Estimated by a model fitted to DFT

We ran estimated r2SCAN on interstitial B atoms [-1] in HfO2 (monoclinic) and found that its long-range migration barrier is 1.81 eV.
We ran surrogate r2SCAN on Sb_i in the +1 charge state in ZnTe (F-43m) (zinc-blende) and found that its rate-limiting migration barrier is 0.7 eV.
When C in interstitial configuration with charge 0 in HfSiO4 (I41/amd) (zircon-type) is calculated with ML-r2SCAN, the migration energy is 1.67 eV.
When Nb on the C site paired with a C vacancy in TiC (Fm-3m) (rock-salt) is calculated with ML-r2SCAN, the activation energy for migration is 5.1 eV.
When the interstitial Au atom in charge state -1 in 3C-SiC is calculated with ML-estimated r2SCAN, the long-range migration barrier is 1.77 eV.
We ran ML-predicted HSE06 on migration of interstitial I in SnO2 (P42/mnm) (rutile, charge +3) and found that its migration barrier is 1.32 eV.
When Mn_int carrying total charge +1 in GaP (F-43m) (zinc-blende) is calculated with ML-estimated r2SCAN, the migration barrier is 0.54 eV.
We ran ML-estimated r2SCAN on Cr migration by the interstitial mechanism in BeO (P63mc) (wurtzite, charge 0) and found that its migration barrier is 1.06 eV.
We ran ML-estimated r2SCAN on the S_N-V_N pair with charge -2 in wurtzite AlN and found that its diffusion barrier is 5.04 eV.
We ran surrogate r2SCAN on Sc(Co) diffusing via V(Co) in hcp Co and found that its rate-limiting migration barrier is 1.06 eV.
When Cr migration by the interstitial mechanism in Si (Fd-3m) (diamond-cubic, charge -1) is calculated with ML-predicted r2SCAN, the migration barrier is 0.73 eV.
We ran estimated HSE06 on K migration by the interstitial mechanism in BN (P63/mmc) (hexagonal, charge +1) and found that its migration barrier is 0.3 eV.